Output of a DFT surrogate (not simulated directly):

When holmium hydride oxide (space group F-43m) is calculated with ML-r2SCAN, the mean electron mass is 0.7 electron masses.
We ran ML-r2SCAN on AgAl7Sr2 (space group P-4m2) and found that its plasma frequency is 4.0 eV.
When the Sr–Hf exchange defect in strontium hafnium sulfide (space group Pnma) (charge: 0) is calculated with ML-r2SCAN, the energy to exchange two nearby atoms is 2.8 eV.
When cobalt(II) orthoborate kotoite is calculated with ML-r2SCAN+U, the mean linear thermal expansion at 300 K is 9 ppm/K.